Y₂MgPt₂ intermetallic (space group C2/c) by ML-r2SCAN => ratio of absorption cross-section to particle volume for a small sphere suspended in water at wavelengths of 700 to 1350 nm 5.6 μm²/μm³